Surrogate-model predictions for materials that may not exist

compound, symmetry, functional, estimated Eg [eV]
orthorhombic Cs2SbAs2, Fmmm, ML-r2SCAN+rVV10, 0.53
cubic Fe6LuO8Br, Fm-3m, ML-r2SCAN, 0.11
ZrScNO, Pca21, ML-r2SCAN+rVV10, 0.00
monoclinic SnRbCsSe3, C2/m, ML-r2SCAN+rVV10, 2.08
LaTiN2, Pmma, ML-r2SCAN, 0.00
tetragonal Sn6InRh4, I-42m, ML-r2SCAN, 0.00
tetragonal Nb5TiGe6Sb5Te, P4mm, ML-r2SCAN, 0.00
LiSrIn4, Cmcm, ML-r2SCAN+rVV10, 0.00